These calculated values have been blurred a little, so none is exact.

Density functional theory with approximate r2SCAN puts the lowest site segregation energy ΔE_seg for titanium containing dissolved thallium at 600 kelvin at about -0.7 eV.
Question: For C replacing Ge or Si at the interface between Si0.75Ge0.25 and the Si(001) substrate (1.69 x 10^14 cm^-2) (remark: the alloy is an ordered stand-in), what is the ΔE_seg (bulk Si → interface) in approximate HSE06? Answer: about -0.1 eV.
For a vacancy of B next to a vacancy of N in h-BN (P63/mmc) (remark: v_B can rearrange into a lower defect), we find the approximate HSE06 E_bind (positive = bound) for neutral pair from neutral constituents to be 6.61 eV.
Checked the approximate r²SCAN+rVV10 with HSE06 band edges CBO (film relative to the substrate) for monoclinic BiVO4(010) grown on monoclinic TiS3(001) and got 0.84 eV.
The approximate r2SCAN prediction for the lowest site segregation energy ΔE_seg of Si in hcp Co at 850 K is about -0.3 eV.
With approximate r²SCAN+rVV10, the ideal work of separation for trigonal Te(10-10) on orthorhombic GeS(100) is 0.40 J m-2.
System: migration of the tungsten interstitial in zinc-blende GaSb (No. 216, neutral) (remark: At the highest saddle the closed shell isn't the lowest electronic state; If the spin changes on the way, to 2 unpaired electrons, the barrier in r2SCAN in the smaller cell could be as low as 1.24 eV; In r2SCAN, in the smaller cell, this record's own spin lies at only 1.50 eV at the highest saddle of the path with 2 unpaired electrons; If the spin changes on the way, to 4 unpaired electrons, the barrier in HSE06 could be as low as 1.10 eV); functional: approximate HSE06; barrier to long-range migration in three dimensions: 1.53 eV.
In the approximate PBE0 description of La on Hf's site next to Y on Zr's site in HfZrO4 (Pc, an ordered alloy) (remark: the host may rearrange around La_Hf–Y_Zr(+2); the host may rearrange around La_Hf–Y_Zr(+1)), the trap level Et − Ev (2+/+) is 0.5 eV.
Approximate r²SCAN (VASP, on a learned potential's structure, cutoff ev: 450, mesh ang: 32) predicts the segregation energy normalized by the number of defects for a Σ11(113) iridium grain boundary containing an interstitial hydrogen impurity at site 1 to be about -0.4 eV.
At the approximate r²SCAN with HSE06 band edges level, the n-type Schottky barrier height for an YZn contact on 4H-SiC(000-1) (remark: this method failed its lab check) is about 2.27 eV.
